Predictions of a model fitted to DFT for materials that may not exist (not first-principles results).

ML-r2SCAN with HSE06's shift predicts that amorphous Ta36Sc33Hf31 oxide (remark: a learned potential made the glass; this method failed a lab check) has a predicted Tauc-plot optical bandgap of 4.93 eV.
ML-r2SCAN with HSE06's shift predicts that amorphous (Nb₂O₅)₀.₇₂(Li₂O)₀.₂₂(B₂O₃)₀.₀₆ (remark: a learned potential made the glass; this method failed a lab check) has a predicted Tauc-plot optical bandgap of 4.24 eV.
ML-r2SCAN with HSE06's shift gives amorphous Si₀.₈₅B₀.₁₅O₀.₅₀₈N₀.₉₄₄ (remark: a learned potential made the glass; this method failed a lab check) a predicted Tauc-plot optical bandgap of 4.78 eV.
ML-r2SCAN with HSE06's shift predicts that amorphous (SiO₂)₀.₇₅(Ga₂O₃)₀.₂₅ (remark: a learned potential made the glass; this method failed a lab check) has a predicted Tauc-plot optical bandgap of 4.78 eV.
ML-r2SCAN with HSE06's shift gives amorphous Ge₃₂As₃₂Te₃₆ (remark: a learned potential made the glass; this method failed a lab check) a predicted Tauc-plot optical bandgap of 0.52 eV.
ML-r2SCAN with HSE06's shift predicts that amorphous (Ta₂O₅)₀.₆₃(La₂O₃)₀.₂₁(Ga₂O₃)₀.₁₆ (remark: a learned potential made the glass; this method failed a lab check) has a predicted Tauc-plot optical bandgap of 4.87 eV.
ML-r2SCAN with HSE06's shift predicts that amorphous Al₀.₇₉Si₀.₁₂Y₀.₀₉O₀.₃₀₉N₀.₈₃₄ (remark: a learned potential made the glass; this method failed a lab check) has a predicted Tauc-plot optical bandgap of 4.14 eV.
ML-r2SCAN with HSE06's shift gives amorphous Ta₃₈Ga₁₈Se₄₄ (remark: a learned potential made the glass; this method failed a lab check) a predicted Tauc-plot optical bandgap of 2.09 eV.
ML-r2SCAN with HSE06's shift gives amorphous La96Hf4 oxynitride with 43% N (remark: a learned potential made the glass; this method failed a lab check) a predicted Tauc-plot optical bandgap of 2.71 eV.
ML-r2SCAN with HSE06's shift gives amorphous Al77Cu23 oxide (remark: a learned potential made the glass; this method failed a lab check) a predicted Tauc-plot optical bandgap of 4.17 eV.
ML-r2SCAN with HSE06's shift gives amorphous Se61W30Ti9 oxide (remark: a learned potential made the glass; this method failed a lab check) a predicted Tauc-plot optical bandgap of 3.91 eV.
ML-r2SCAN with HSE06's shift gives Si-B-O-N glass (cation ratio Si:B = 85:15, N/(N+O) = 0.69) (remark: a learned potential made the glass; this method failed a lab check) a predicted Tauc-plot optical bandgap of 4.73 eV.
ML-r2SCAN with HSE06's shift gives amorphous (HfO₂)₀.₇₁₄(La₂O₃)₀.₀₉₉(ZrO₂)₀.₁₁(SiO₂)₀.₀₇₇ (remark: a learned potential made the glass; this method failed a lab check) a predicted Tauc-plot optical bandgap of 5.49 eV.
ML-r2SCAN with HSE06's shift gives amorphous Hf₀.₈₉Bi₀.₁₁O₀.₇₇₈N₀.₇₇₈ (remark: a learned potential made the glass; this method failed a lab check) a predicted Tauc-plot optical bandgap of 3.00 eV.
ML-r2SCAN with HSE06's shift predicts that amorphous W58S21Te21 (remark: a learned potential made the glass; this method failed a lab check) has a predicted Tauc-plot optical bandgap of 2.06 eV.
ML-r2SCAN with HSE06's shift predicts that amorphous (B₂O₃)₀.₆₆(P₂O₅)₀.₂(Y₂O₃)₀.₁₄ (remark: a learned potential made the glass; this method failed a lab check) has a predicted Tauc-plot optical bandgap of 7.14 eV.
ML-r2SCAN with HSE06's shift predicts that amorphous Si62K27Mg11 oxynitride with 52% N (remark: a learned potential made the glass; this method failed a lab check) has a predicted Tauc-plot optical bandgap of 4.54 eV.
ML-r2SCAN with HSE06's shift gives amorphous Hf₀.₆Al₀.₄O₁.₄₉₄N₀.₂₀₄ (remark: a learned potential made the glass; this method failed a lab check) a predicted Tauc-plot optical bandgap of 4.52 eV.
ML-r2SCAN with HSE06's shift gives amorphous Mo93Zr7 oxynitride with 22% N (remark: a learned potential made the glass; this method failed a lab check) a predicted Tauc-plot optical bandgap of 3.30 eV.
ML-r2SCAN with HSE06's shift gives amorphous Sb₉Te₃₇S₅₄ (remark: a learned potential made the glass; this method failed a lab check) a predicted Tauc-plot optical bandgap of 0.88 eV.
ML-r2SCAN with HSE06's shift gives amorphous (BaO)₀.₉₂(TiO₂)₀.₀₈ (remark: a learned potential made the glass; this method failed a lab check) a predicted Tauc-plot optical bandgap of 3.62 eV.
ML-r2SCAN with HSE06's shift predicts that amorphous Au37Ge37Si26 oxide (remark: a learned potential made the glass; this method failed a lab check) has a predicted Tauc-plot optical bandgap of 3.78 eV.
ML-r2SCAN with HSE06's shift gives amorphous La55Ta45 oxide (remark: a learned potential made the glass; this method failed a lab check) a predicted Tauc-plot optical bandgap of 5.12 eV.
ML-r2SCAN with HSE06's shift predicts that amorphous (MgO)₀.₈₄₄(P₂O₅)₀.₁₅₆ (remark: a learned potential made the glass; this method failed a lab check) has a predicted Tauc-plot optical bandgap of 5.66 eV.